Machine-learning estimates, not calculations

Formula	Symmetry	System	Method	Remark	+2/+1 ionization level above the VBM [eV]
monoclinic HfO2	P21/c	O-on-Hf substitution as a nearest neighbour of Mg substituting for Hf	ML-HSE06	shallow levels aren't counted	0.83